ML-r2SCAN+rVV10 with HSE06 band edges gives Pt(001) on SrMoO4(001) (scheelite structure) an n-SBH of 1.60 eV.

ML-r2SCAN+rVV10 with HSE06 band edges predicts that Cu(111)/rock salt-type SrO(110) has an n-SBH of 1.86 eV.

ML-r2SCAN+rVV10 with HSE06 band edges gives Rh(111) on Al2O3(11−20) (corundum structure) an n-SBH of 3.72 eV.

ML-r2SCAN+rVV10 with HSE06 band edges gives Pd(001)/orthorhombic perovskite-type LaInO₃(001) an n-SBH of 2.07 eV.

ML-r2SCAN+rVV10 with HSE06 band edges predicts that Rh(111)/orthorhombic perovskite-type YAlO₃(001) has an n-SBH of 3.87 eV.

ML-r2SCAN+rVV10 with HSE06 band edges predicts that Ce(001) on SiO2(0001) (quartz structure) has an n-SBH of 1.19 eV.

ML-r2SCAN+rVV10 with HSE06 band edges gives Cr(110)/Si₃N₄(0001) (β-silicon nitride type) an n-SBH of 3.53 eV.

ML-r2SCAN+rVV10 with HSE06 band edges predicts that Pd(111)/γ-LiAlO2-type LiAlO₂(100) has an n-SBH of 2.93 eV.

ML-r2SCAN+rVV10 with HSE06 band edges predicts that La(001) on CdF2(110) (fluorite structure) has an n-SBH of -0.13 eV.

ML-r2SCAN+rVV10 with HSE06 band edges predicts that Rh(111) on InTaO4(010) (wolframite structure) has an n-SBH of 2.04 eV.

ML-r2SCAN+rVV10 with HSE06 band edges predicts that Al₃Sc(111)/X2 oxyorthosilicate-type Y₂SiO₅(001) has an n-SBH of 2.57 eV.

ML-r2SCAN+rVV10 with HSE06 band edges predicts that Rh(111) on HfGeO4(112) (scheelite structure) has an n-SBH of 3.10 eV.